SnGa2InBa7N5 (No. 139) by ML-r²SCAN+rVV10 => interband contribution to ε_2 at 5 eV 5.06
Ni6NbCd (No. 148) by ML-r2SCAN => interband contribution to ε_2 at 5 eV 7.05